Machine-learning estimates, not calculations

## SiTe2(0001) deposited on AgScO2(01-12)
ML-estimated r2SCAN+rVV10 results
remark: this method failed a lab check: work of separation
work per unit area to separate the interface into two free surfaces: 0.41 J/m^2

## P63mc CdSe(0001)A on F-43m GaSb(111)A
ML-estimated r2SCAN+rVV10 results
work per unit area to separate the interface into two free surfaces: 0.9 J/m^2